Machine-learning estimates for possibly hypothetical materials (not first-principles results)

Q: What does ML-r²SCAN give for the Ti2Ga–InP(110) interface?
A: The interface energy is -0.06 J/m².

Task: estimate the ML-r²SCAN result for Rh2P on In2AsP(110).
Answer: interface energy 0.84 J/m²